# Output of a DFT surrogate (not simulated directly)

ScCu on Si(110) by ML-r2SCAN with HSE06 band edges (remark: this method failed a lab check) → n-type SBH 0.27 eV